Estimates, from a fitted model

For each compound: ML-estimated band gap [electron volts]; ML-estimated formation energy [eV/atom]; ML-estimated θ_D [K]; ML-estimated thermal conductivity k [W/(m K)]
Ba$_{3}$Cs$_{2}$CuSe$_{6}$ (C2/c): 1.56, -1.6, 166, 0.58
Te0.01RuSe1.99: 0.86, -0.57, 405, 10.0
CuAl0.14Ga0.86Te2: 1.37, -0.38, 227, 4.34
H8C2SeS2Br1.9Cl0.1N4: 3.37, -0.12, 202, 1.17
Pr4CuSb2Br12: 1.87, -1.7, 168, 0.53
Ca$_{0.05}$Ba$_{2.95}$NaSbO$_{6}$ (R$\bar{3}$c): 3.89, -2.6, 327, 1.25
Cu$_{1.71}$Ni$_{0.29}$O: 2.38, -0.67, 208, 3.78
In$_{1.17}$Tl$_{0.83}$O$_{2.7}$: 2.15, -1.5, 304, 4.71
Al$_{1.34}$Sb$_{0.66}$Te$_{0.15}$: 1.00, -0.19, 261, 14.5
I$_{18}$K$_{6}$Pd$_{2}$Tc: 1.14, -0.8, 101, 0.52
TlFeS0.4Se1.6: 0.65, -0.42, 157, 1.22
GdNa6O9Sm3 (P21/c): 4.68, -2.8, 399, 1.84
Ti0.07Sn0.93O2: 3.91, -2.1, 557, 36.1
Cd$_{3}$Cs$_{2}$Nd$_{16}$S$_{28}$: 2.42, -2.1, 260, 1.01
CeCs$_{2}$P$_{2}$S$_{7}$: 2.47, -1.3, 182, 0.79
AsKS$_{4}$Si: 2.67, -0.8, 219, 1.17
CsO$_{11}$Tb$_{7}$: 4.56, -3.7, 361, 2.21
Ba$_{0.3}$Sr$_{0.7}$MnO$_{3}$: 2.28, -2.6, 460, 2.46
Bi$_{2}$Te$_{2.65}$Se$_{0.35}$I$_{0.006}$: 0.24, -0.18, 160, 1.02
Y$_{0.2}$Sc$_{0.8}$N: 1.32, -2.1, 775, 10.0
Ba$_{3}$Ca$_{4}$GeN$_{16}$Ta$_{6}$: 2.10, -1.3, 389, 2.39
Ba$_{2}$InO$_{6}$Sb (P2$_{1}$/c): 3.13, -2.5, 473, 5.7
I6O18Tl2Zr: 3.88, -0.78, 210, 0.89
Cs$_{2}$Nb$_{2}$O$_{7}$Sr (I4/mmm): 3.41, -2.9, 336, 1.20
SrCuPbSe3: 1.22, -1.0, 189, 0.64
YV$_{0.94}$Eu$_{0.06}$O$_{4}$: 3.74, -3.2, 461, 8.4
LaB$_{3.2}$Al$_{0.8}$ClO$_{8}$: 6.56, -2.9, 479, 3.32
Bi4Mn(TeO)4: 0.22, -0.8, 164, 1.35
PrZnAs$_{0.5}$P$_{0.5}$O: 1.83, -2.0, 338, 2.86
GaSb$_{2}$H$_{15}$C$_{5}$Br$_{4}$: 3.09, -0.17, 166, 1.23
Gd$_{0.47}$Sc$_{1.53}$Se$_{3}$: 1.04, -1.9, 272, 1.33
Mg$_{1.6}$Cu$_{0.4}$Te$_{3}$O$_{8}$: 2.91, -1.7, 324, 2.16